Surrogate-model predictions

We ran ML-DFT-HSE06 on Li on Ga's site next to Ti on Ga's site in wurtzite GaN (space group P63mc) and found that its pairing energy (> 0 is attractive) for Li_Ga^-1 + Ti_Ga^+1 -> (Li_Ga–Ti_Ga)^0 is 0.8 eV.